Surrogate-model predictions

CdTe (F-43m), vanadium migration by the interstitial mechanism, zinc-blende, charge +4 by ML-estimated DFT-HSE06 → migration barrier 1.36 eV
monoclinic hafnium oxide, complex of magnesium substituting for hafnium and interstitial vanadium by ML-DFT-HSE06 (remark: shallow levels aren't counted) → ε(2−/3−) − E_v 5.46 eV
wurtzite zinc oxide (P63mc, #186), (Na_{Zn}–Si_{O}) defect complex by ML-DFT-HSE06 → complex binding energy (isolated defects minus complex) for (Na_{Zn}–Si_{O})⁰ from Na_{Zn}¹⁻ + Si_{O}¹⁺ 1 eV
alpha-alumina, (H_{i}–Na_{i}) defect complex by surrogate DFT-HSE06 → complex binding energy (isolated defects minus complex) for neutral pair from neutral constituents 4.06 eV